Calculated results with some random noise added

monoclinic Ga2O3, C on O's site next to Ca on Ga's site
functional: approximate HSE06
remark: the host may rearrange around C_O–Ca_Ga(+1)
thermodynamic +1/0 level above the valence band: 2.7 eV

SiC in P63mc, S_Si + V_Si complex in the -2 charge state, 4H
functional: approximate r2SCAN
migration barrier (within the (0 0 1) plane): 4.63 eV

C, Ag_i^0, diamond-cubic, unpaired electrons: 3
functional: approximate HSE06
remark: If the spin changes on the way, to 1 unpaired electrons, the barrier in r2SCAN could be as low as 4.51 eV; If the spin changes on the way, to 1 unpaired electrons, the barrier in HSE06 could be as low as 4.36 eV
diffusion barrier (in all three dimensions): 6.1 eV

α-quartz SiO2, complex of C in place of one Si atom and Mg substituting for Si
functional: approximate HSE06
remark: C_Si–Mg_Si can rearrange into a lower defect
0/-1 charge-state transition energy above the VBM: 2.37 eV

sapphire (Al2O3), Ti substituting for Al immediately neighbouring the Zn-on-Al substitution
functional: approximate HSE06
pair binding energy at total charge -2: -0.38 eV

wurtzite GaN, Ca on Ga's site next to Ca on Ga's site
functional: approximate HSE06
binding energy of the pair in charge state -2: -0.84 eV

monoclinic ZrO2, single Sr atom replacing Zr and Sr occupying one Zr site side by side
functional: approximate HSE06
remark: the host may rearrange around Sr_Zr–Sr_Zr(0); the host may rearrange around Sr_Zr(0)
pair binding energy at total charge 0: 1.56 eV

YF3 in Pnma, Au migration by the interstitial mechanism, orthorhombic, charge -1
functional: approximate r2SCAN
hopping barrier for long-range diffusion (in all three dimensions): 0.93 eV